Estimated by a model fitted to DFT

1. Co2Si(001)/rhombohedral GeTe(11-20) junction: ML-r2SCAN+rVV10 (remark: this method failed a lab check: work of separation) W_sep 2.22 J m-2